Estimates, from a fitted model

# ML-estimated static dielectric constant; ML-estimated bulk modulus [GPa]; ML-estimated Young's modulus [GPa]; ML-estimated band gap [eV]
BaGe₃TiO₉ 12.3 101 127 3.93
GdTaIrO₆ (Pnma, no. 62) 20.4 169 173 1.44
GeH3CO5 5.7 25.1 43.0 5.09
Y₂Si₃S₃N₄ 12.1 93 134 3.63
Zn₂Bi₂N₇ 23.8 86 116 1.57
Li3.12P0.9As0.1O4 6.0 67 101 7.29
Sm₁.₈Nd₀.₂O₃ 19.3 145 154 4.89
GdAsH₅CO₇ 7.2 48.5 50 5.57